Estimated by a model fitted to DFT

With ML-estimated HSE06, we obtain for Be on Hf's site next to interstitial N in HfO2 (space group Pca21) (remark: shallow levels aren't counted) a transition level above valence band (+1/0) of 2.05 eV.